Surrogate-model predictions

{"compound": "SiC", "space_group": "F-43m", "system": "W migration by the vacancy mechanism, 3C, on Si's site, paired with a vacancy of Si, charge 0", "method": "ML-estimated DFT-r2SCAN", "migration barrier [eV]": 5.24}